Estimated by a model fitted to DFT

Q: What does ML-HSE06 give for the Cu-O pair (Cu_i–O_C) in 4H-carborundum (P6_3mc, no. 186) (remark: shallow levels aren't counted)?
A: The transition level ε(+/0) measured from the VBM is 2.73 eV.

Task: estimate the ML-HSE06 result for the Si-Si pair (Si_O–Si_Hf) in ferroelectric orthorhombic hafnium(IV) oxide.
Answer: pairing energy (> 0 is attractive) for (Si_Hf–Si_O)^{2+} from Si_Hf^{0} + Si_O^{2+} 3.03 eV